{"formula": "amorphous Co80Ba6P10Cr4", "xc": "ML-r2SCAN", "remark": "a learned potential made the glass; the modulus is about 15% above a fully relaxed glass's", "Young's modulus [GPa]": 111}